Surrogate-model predictions

TiSi₂ (010) (Cmcm)/Ti₅Te₄ (110) (I4/m) stack
functional: ML-predicted r2SCAN+rVV10
work of separation: 1.76 J/m²

Gd₂BiO₂ (103) (I4/mmm)/NaScO₂ (101̄4) (R3̄m) stack
functional: ML-predicted r2SCAN+rVV10
remark: this method failed a lab check: work of separation
work of separation: 0.87 J/m²

Cu₃Al (100) (Pmmn)/Sb₂Te₃ (0001) (R3̄m) stack
functional: ML-predicted r2SCAN+rVV10
remark: this method failed a lab check: work of separation
work of separation: 0.73 J/m²

Pm-3m YZn(100) on Pm-3m Cu3Au(100)
functional: ML-predicted r2SCAN+rVV10
work of separation: 3.71 J/m²

BeSe (110) (F4̄3m)/CdS (110) (F4̄3m) stack
functional: ML-predicted r2SCAN+rVV10
work of separation: 0.28 J/m²

LaCuO₃ (112̄0) (R3̄c)/Ga₂Se₃ (010) (Cc) stack
functional: ML-predicted r2SCAN+rVV10
remark: this method failed a lab check: work of separation
work of separation: 1.15 J/m²

HfB₂ (112̄0) (P6/mmm)/Fe₃Al (100) (Fm3̄m) stack
functional: ML-predicted r2SCAN+rVV10
work of separation: 4.8 J/m²

Fddd BaAu2P4(001) on R-3m RbTmO2(10-11)
functional: ML-predicted r2SCAN+rVV10
work of separation: 0.61 J/m²